Calculated results with some random noise added

{"compound": "monoclinic HfO2", "system": "La on Hf's site next to S on O's site", "method": "approximate HSE06", "remark": "La_Hf–S_O(+5) may not be converged; the host may rearrange around La_Hf–S_O(+5); the host may rearrange around S_O(+6); S_O(+6) may not be converged; a level of La_Hf–S_O may be missing", "energy gain upon La_Hf(-1) + S_O(+6) → La_Hf–S_O(+5) [eV]": 1.87}